Estimated by a model fitted to DFT

Calculations on an I4/mcm Ta₅Si₃(101)/P6/mmm BaAg₅(112̄1) junction with ML-predicted r2SCAN+rVV10 yield a work of interfacial separation of 2.65 J/m2.
Calculations on a P4/mcc TaTe₄(100)/Pm3̄m TiRe(100) junction with ML-predicted r2SCAN+rVV10 yield a work of interfacial separation of 2.7 J/m2.
With ML-predicted r2SCAN+rVV10, we obtain for a P4/mmm MnPt(101)/Pm3̄m TmIn₃(111) junction a work of interfacial separation of 2.57 J/m2.
With ML-predicted r2SCAN+rVV10, we obtain for a R3̄m HgIn(011̄2)/P6/mmm ThIr₅(101̄0) junction a work of interfacial separation of 2.52 J/m2.
With ML-predicted r2SCAN+rVV10, we obtain for a P3̄m1 La₂O₃(0001)/Fm3̄m PbTe(100) junction a work of interfacial separation of 0.51 J/m2.
Calculations on a Fm3̄m Rh₂P(110)/I4/m Ti₅Se₄(100) junction with ML-predicted r2SCAN+rVV10 yield a work of interfacial separation of 1.42 J/m2.
Calculations on P-6m2 MoP(0001) on P4/mbm Hf3Ge2(110) with ML-predicted r2SCAN+rVV10 yield a work of interfacial separation of 4.53 J/m2.
Calculations on a P6₃/mcm Zr₅Al₃C(101̄1)/Fm3̄m Ni(110) junction with ML-predicted r2SCAN+rVV10 yield a work of interfacial separation of 4.15 J/m2.
Calculations on a P4/mbm Nb₃Si₂(111)/Pm3̄m ErMg(100) junction with ML-predicted r2SCAN+rVV10 yield a work of interfacial separation of 2.99 J/m2.
Calculations on Im-3m Na(111) on P3121 AlAsO4(0001) with ML-predicted r2SCAN+rVV10 (remark: this method failed a lab check: work of separation) yield a work of interfacial separation of 1.92 J/m2.
With ML-predicted r2SCAN+rVV10, we obtain for a Pm3̄m YB₆(111)/P3̄m1 MgCl₂(0001) junction (remark: this method failed a lab check: work of separation) a work of interfacial separation of 0.21 J/m2.
With ML-predicted r2SCAN+rVV10, we obtain for a Fd3̄m YNi₂(100)/Im3̄m V(110) junction a work of interfacial separation of 4.11 J/m2.